Neural-network predictions for known or invented materials

## Ca3In on amorphous ZrO2
ML-r2SCAN meta-GGA results
remark: a learned potential made the glass; this method failed a lab check
effective work function: 3.53 eV

## crystalline Pd3Au/a-HfO2
ML-r2SCAN meta-GGA results
remark: a learned potential made the glass; this method failed a lab check
effective work function: 5.20 eV

## Rh3Zr/a-HfSiO4
ML-r2SCAN meta-GGA results
remark: a learned potential made the glass; this method failed a lab check
effective work function: 4.51 eV

## Ag3Ru/a-SiO2
ML-r2SCAN meta-GGA results
remark: a learned potential made the glass; this method failed a lab check
effective work function: 4.02 eV

## Be3Hf/a-HfO2, interfacial oxygen 7 nm⁻²
ML-r2SCAN meta-GGA results
remark: a learned potential made the glass; this method failed a lab check
effective work function: 3.59 eV

## crystalline RuMn/a-Al2O3, interfacial oxygen 7 nm⁻²
ML-r2SCAN meta-GGA results
remark: a learned potential made the glass; this method failed a lab check
effective work function: 5.69 eV

## crystalline NbTaC2/a-HfO2
ML-r2SCAN meta-GGA results
remark: a learned potential made the glass; this method failed a lab check
effective work function: 4.00 eV

## TiTa on amorphous Al2O3
ML-r2SCAN meta-GGA results
remark: a learned potential made the glass; this method failed a lab check
effective work function: 3.75 eV

## Lu3Ni/a-HfO2
ML-r2SCAN meta-GGA results
remark: a learned potential made the glass; this method failed a lab check
effective work function: 3.30 eV

## AgTi on amorphous ZrO2
ML-r2SCAN meta-GGA results
remark: a learned potential made the glass; this method failed a lab check
effective work function: 3.78 eV

## Pb3Ni/a-SiO2
ML-r2SCAN meta-GGA results
remark: a learned potential made the glass; this method failed a lab check
effective work function: 3.95 eV

## crystalline NbPbN2/a-SiO2
ML-r2SCAN meta-GGA results
remark: a learned potential made the glass; this method failed a lab check
effective work function: 3.90 eV

## Sc3Ca/a-Al2O3
ML-r2SCAN meta-GGA results
remark: a learned potential made the glass; this method failed a lab check
effective work function: 3.26 eV

## PtRe/a-Al2O3
ML-r2SCAN meta-GGA results
remark: a learned potential made the glass; this method failed a lab check
effective work function: 4.90 eV

## crystalline Ti3Ag on amorphous HfO2
ML-r2SCAN meta-GGA results
remark: a learned potential made the glass; this method failed a lab check
effective work function: 3.65 eV

## Sb3Si/a-HfO2, interfacial oxygen 7 nm⁻²
ML-r2SCAN meta-GGA results
remark: a learned potential made the glass; this method failed a lab check
effective work function: 4.68 eV

## InPt/a-ZrO2
ML-r2SCAN meta-GGA results
remark: a learned potential made the glass; this method failed a lab check
effective work function: 4.19 eV

## Ta3Ti/a-ZrO2
ML-r2SCAN meta-GGA results
remark: a learned potential made the glass; this method failed a lab check
effective work function: 3.87 eV

## Pt3Sn/a-ZrO2
ML-r2SCAN meta-GGA results
remark: a learned potential made the glass; this method failed a lab check
effective work function: 4.78 eV

## Cr3Ta/a-ZrO2, interfacial oxygen 7 nm⁻²
ML-r2SCAN meta-GGA results
remark: a learned potential made the glass; this method failed a lab check
effective work function: 4.30 eV

## largely disordered CdPt/a-ZrO2, interfacial oxygen 7 nm⁻²
ML-r2SCAN meta-GGA results
remark: a learned potential made the glass; this method failed a lab check
effective work function: 5.59 eV

## crystalline Ti3AlC4/a-HfO2, interfacial oxygen 2 nm⁻²
ML-r2SCAN meta-GGA results
remark: a learned potential made the glass; this method failed a lab check
effective work function: 3.49 eV

## largely disordered Zn3Ta/a-ZrO2
ML-r2SCAN meta-GGA results
remark: a learned potential made the glass; this method failed a lab check
effective work function: 3.80 eV

## largely disordered Re3Ca/a-HfO2, interfacial oxygen 2 nm⁻²
ML-r2SCAN meta-GGA results
remark: a learned potential made the glass; this method failed a lab check
effective work function: 3.63 eV

## Sn3Pt on amorphous SiO2
ML-r2SCAN meta-GGA results
remark: a learned potential made the glass; this method failed a lab check
effective work function: 4.19 eV

## largely disordered LaMo on amorphous Al2O3 with 2 O/nm² between them
ML-r2SCAN meta-GGA results
remark: a learned potential made the glass; this method failed a lab check
effective work function: 3.05 eV

## largely disordered PbRh/a-Al2O3, interfacial oxygen 2 nm⁻²
ML-r2SCAN meta-GGA results
remark: a learned potential made the glass; this method failed a lab check
effective work function: 4.88 eV

## NiSi/a-ZrO2
ML-r2SCAN meta-GGA results
remark: a learned potential made the glass; this method failed a lab check
effective work function: 4.08 eV

## Ru3Hf/a-SiO2
ML-r2SCAN meta-GGA results
remark: a learned potential made the glass; this method failed a lab check
effective work function: 4.17 eV

## crystalline RuZn on amorphous HfO2 with 4.5 O/nm² between them
ML-r2SCAN meta-GGA results
remark: a learned potential made the glass; this method failed a lab check
effective work function: 5.08 eV

## crystalline Hf3ZrC4 on amorphous HfSiO4 with 7 O/nm² between them
ML-r2SCAN meta-GGA results
remark: a learned potential made the glass; this method failed a lab check
effective work function: 4.02 eV

## Pt3W/a-HfO2
ML-r2SCAN meta-GGA results
remark: a learned potential made the glass; this method failed a lab check
effective work function: 4.69 eV